Properties predicted by machine learning for possibly hypothetical materials:

## BiB3O6 in Pna21, orthorhombic
ML-r²SCAN results
electronic contribution to the dielectric constant from r2SCAN: 3.95